These calculated values have been blurred a little, so none is exact.

[approximate r²SCAN+rVV10] The unrelaxed interfacial cleavage energy for monolayer MoS2 on Pt3Sn(111) is 1.48 J/m2.
When B on Si's site next to Ti on Hf's site in HfSiO4 (I41/amd) is treated with approximate hybrid DFT (HSE06), the acceptor ionization energy (0/-) is 1.2 eV.
As for an interstitial fluorine impurity at the film-substrate interface of Si<sub>0.75</sub>Ge<sub>0.25</sub> on Si(110) (0.6×10¹⁴ per cm²) (remark: the alloy is an ordered stand-in), the segregation energy from bulk Si with approximate DFT (r2SCAN) comes out at about -0.11 eV.
Here the segregation energy from bulk Ge for sulfur occupying the germanium site at the interface of GaAs grown on (001)-oriented germanium (0.78×10¹⁴ per cm²) is given by approximate DFT (r2SCAN) as -0.71 eV.
Within the approximate r²SCAN (Ansatz, on a learned potential's structure, coarse mesh) approximation, the segregation energy per point defect for a Σ5(210) rhodium grain boundary with sulfur segregated to interstitial site 1 and silicon to the compressed substitutional site takes the value about -0.9 eV.
Our approximate hybrid DFT (HSE06) estimate of the metastable (+/0) level relative to the valence band maximum for the V<sub>O</sub>–Zr<sub>La</sub> pair in hexagonal La<sub>2</sub>O<sub>3</sub> is about 5.4 eV.
